Machine-learning estimates, not calculations

ML-r2SCAN+rVV10 run on cubic TbZn (111)/tetragonal LiOH (001) interface (remark: this method failed a lab check: work of separation) finished: work per unit area to separate the interface into two free surfaces = 1 J m⁻²
ML-r2SCAN+rVV10 run on cubic Ir (110)/orthorhombic V₂C (010) interface finished: work per unit area to separate the interface into two free surfaces = 5.8 J m⁻²